Values estimated by a neural network for known or invented materials (not first-principles results):

Within ML-r2SCAN+rVV10 with HSE06 band edges, a tetragonal Ta₂Si(101) contact on α-SrUO₄(011̄2) (remark: this method failed a lab check) is found to have a p-SBH of 2.97 eV.
Al₁₁O₁₅N (space group P1) was studied in ML-r2SCAN, where its largest frequency gap in the phonon band structure equals 0 cm⁻¹.
Na2LiPO4 (space group Cmc21) was studied in ML-r2SCAN, where its maximum TSM electromechanical coupling k² equals 4.2 %.
YMgCuPd2 (space group P21/m) was studied in ML-r2SCAN, where its color coordinate L* equals 78.8.